Estimated by a model fitted to DFT

{"formula": "monoclinic HfO2", "case": "substitutional nitrogen on the oxygen sublattice next to a nitrogen atom at an interstitial site", "xc": "ML-estimated HSE06", "remark": "shallow levels aren't counted", "transition level below conduction band (+6/+4) [eV]": 5.16}
{"formula": "4H-SiC", "case": "substitutional Ta on the Si site and Bi on the C sublattice side by side", "xc": "ML-HSE06", "remark": "shallow levels aren't counted", "+2/+1 ionization level above the VBM [eV]": 1.7}